A fitted model's guesses for known or invented materials (not calculations).

ML-r²SCAN predicts that Ba2Zn6Si3 (space group P-62m) has an incompressibility of 59 GPa. ML-r²SCAN+rVV10 predicts that In2O3-Ga2O3-GeO2 glass (25.2 mol% Ga2O3 and 19.8 mol% GeO2, balance In2O3) (remark: a learned potential made the glass) has a density ρ of 6.21 g cm⁻³. ML-r²SCAN gives La0.77Al0.23O1.5 glass (remark: a learned potential made the glass) a predicted E_gap (incl. tail states) of 3.88 eV. ML-r²SCAN+rVV10 predicts that P-3m1 Ta2C(0001) on I4/mmm Ca4P2O(001), fit 2 (remark: this method failed a lab check) has a work of separation of 1.63 J/m². ML-r²SCAN+rVV10 gives the Sb(0001)/WSe2 monolayer contact an unrelaxed interfacial cleavage energy of 0.26 J/m². ML-r²SCAN gives Sc3Nb on a HfO2 substrate (remark: a learned potential made the glass; this method failed a lab check) an effective workfunction Φ_eff of 3.35 eV. ML-r²SCAN gives glassy Fe65P21Ga14 (remark: a learned potential made the glass) a density ρ of 7.13 g cm⁻³. ML-r²SCAN predicts that thallium gallium bismuth oxide (Tl2Ga2Bi2O7) (space group P-3m1) has a predicted VBM–CBM gap of 3.12 eV. ML-r²SCAN predicts that the (111) facet of holmium scandium sulfide (Ho3ScS6) (space group Ia-3) (remark: 4f levels left out) has an E_vac − E_VBM of 6.06 eV. ML-r²SCAN+rVV10 gives lanthanum actinium beryllium sulfide (LaAcBeS4) (space group Imma) a formation energy per atom of -1.98 eV atom⁻¹. ML-r²SCAN gives rubidium copper tantalum telluride (Rb2CuTaTe4) (space group P2/c) an electronic dielectric permittivity εel (r2SCAN meta-GGA) of 5.50. an ML model of the study of a defect (r²SCAN, against HSE06's band edges) gives molybdenum-site niobium in MoO3 (molybdic anhydride) (space group Pbcm) (remark: further charges may be stable) a mid-gap defect formation energy in the most favourable chemical-potential limit of 2.14 eV.